GdBiO<sub>2</sub>Se in P3m1 by ML-r2SCAN -> conduction-band effective mass 0.53 m_0
rhombohedral Ba3CrLuS6 in R-3c by ML-r²SCAN+rVV10 -> conduction-band effective mass 3.4 m_0
KLi<sub>7</sub>ZnBi<sub>2</sub>Te<sub>5</sub> in P2<sub>1</sub>/m by ML-r²SCAN+rVV10 -> conduction-band effective mass 0.32 m_0
Ag<sub>5</sub>BrF<sub>4</sub> in C2/m by ML-r2SCAN -> conduction-band effective mass 0.35 m_0
LiHg<sub>2</sub>AlTe<sub>4</sub> in Pmn2<sub>1</sub> by ML-r²SCAN+rVV10 -> conduction-band effective mass 0.131 m_0
MgCoCrO4 in Imma by ML-r²SCAN+U -> conduction-band effective mass 1.28 m_0
tetragonal H5K2RbZn in I4/mcm by ML-r2SCAN -> conduction-band effective mass 0.71 m_0
Ca<sub>4</sub>InBiF<sub>14</sub> in Cm by ML-HSE06 with spin-orbit coupling where it matters, over all directions -> conduction-band effective mass 1.59 m_0